Approximate values: calculated results with some random noise added.

With exchange and correlation described by approximate r2SCAN+rVV10, the work of separation for MgTe(10-10) on GeSe(100) is about 0.46 J/m².
Using approximate HSE06, we find that the partition energy (inside Si0.5Ge0.5 less inside Ge) for the Si0.5Ge0.5/Ge(001) heterojunction with an interfacial Ge or Si atom replaced by S (1.55 x 10^14 cm^-2) (remark: the alloy is an ordered stand-in) is about -0.3 eV.
Note that the approximate HSE06 transition level below conduction band (-1/-3) for the O_i-Si_N complex in beta-trisilicon tetranitride (remark: Si_N–O_i can rearrange into a lower defect) is 0.5 eV.
Checked the approximate HSE06+SOC shift of the electron barrier for substitutional Se on Ge site 7 (4 Ti and 1 Ge neighbors) in the film of the amorphous Ti0.50Ge0.50/Ge contact (sample 2) and got about 0.03 eV.
For a system consisting of the V_P-C_P complex in indium monophosphide, the approximate HSE06 metastable transition level below conduction band (+2/+1) is 0.94 eV.
At the approximate r2SCAN level, the energy relative to the main interface site (as an interstitial, in the interface) for the Si0.5Ge0.5/Ge(001) heterojunction with an interfacial Ge or Si atom replaced by S (1.55 x 10^14 cm^-2) (remark: the alloy is an ordered stand-in) is -0.04 eV.
Within approximate HSE06, the metastable transition level below conduction band (-4/-5) for the Ta_Hf-C_O complex in hafnium zirconate (Pc, #7, modeled as an ordered alloy) (remark: some electrons of C_O–Ta_Hf(-5) may be the host's own) comes to 0.20 eV.
[approximate r2SCAN] The solute-vacancy binding energy (positive if they attract) for Al migration by the vacancy mechanism in Pt (Fm-3m, fcc, on Pt's site, paired with a vacancy of Pt) is 0.0 eV.
In the case of the Nb_Mo-F_S complex in 2H-moly disulfide, the lowest energy found relative to the nearest pair (charge 0, 3.98 Å apart) from approximate r2SCAN is 0.26 eV.
The approximate HSE06+SOC value of the hole barrier from the first layer into the second for the MgTe0.8125S0.1875/CdTe heterojunction on CdTe(001) is -0.65 eV.
The value we adopt for the approximate r2SCAN+rVV10 with HSE06 band edges electron barrier from the lower sheet into the upper of 1L-BiTeBr/1L-MoTe2 (remark: unreliable, as it has next to no gap) is -1.96 eV.
